Calculated results with some random noise added

We ran approximate HSE06 on Nb on Hf's site next to a vacancy of O in monoclinic HfO2 and found that its +3/+2 level, VBM-referenced is 2.69 eV.